ML-r2SCAN+rVV10 predicts that I4/mmm Ba3In2O6(001) with a P-3m1 ZrTe2(0001) overlayer (remark: this method failed a lab check) has a work of interfacial separation of 0.37 J m⁻².
ML-r2SCAN+rVV10 gives Fm-3m ThO2(110) with a P2_1/c La2SiO5(010) overlayer (remark: this method failed a lab check) a work of interfacial separation of 1.40 J m⁻².